Approximate values from a learned model for known or invented materials (not first-principles results).

ML-r2SCAN+U gives F6HfIn2Mg in Fm-3m, no. 225 a longitudinal sound speed of 4.21 km/s. ML-DFT-r2SCAN predicts that Sr2Zn2Hf in Cmmm has a longitudinal sound speed of 3.27 km/s.